CuHfO3(0001) surface (R-3) | ML-r2SCAN+U | ionization potential: 6.20 eV
CsBiMgTe3(11-1) surface (P2_1/m) | ML-r2SCAN+rVV10 | ionization potential: 4.56 eV
GeF4(110) surface (I-43m) | ML-DFT (r2SCAN) | ionization potential: 10.27 eV
La3O4Cl(001) surface (C2/m) | ML-DFT (r2SCAN) | ionization potential: 6.23 eV
ScSnSbS5(201) surface (Pnma) | ML-r2SCAN+rVV10 | ionization potential: 5.70 eV
Na2ZrO3(011) surface (P2_12_12_1) | ML-DFT (r2SCAN) | ionization potential: 4.46 eV
Rb2MgGeTe4(111) surface (C2/c) | ML-r2SCAN+rVV10 | ionization potential: 4.33 eV
ZnSi2PN5(010) surface (Cm) | ML-DFT (r2SCAN) | ionization potential: 5.60 eV